Q: What does ML-HSE06 + SOC give for a Si₀.₃₇₅Ge₀.₆₂₅/Si heterostructure on a (001) InP substrate (remark: this method failed a lab check)?
A: The valence band lineup (Si₀.₃₇₅Ge₀.₆₂₅ measured from Si) is 0.33 eV.

Q: What does ML-HSE06 + SOC give for a GaAs₀.₂₅Sb₀.₇₅/ZnTe heterostructure on a (001) InAs substrate (remark: this method failed a lab check)?
A: The valence band lineup (GaAs₀.₂₅Sb₀.₇₅ measured from ZnTe) is 0.68 eV.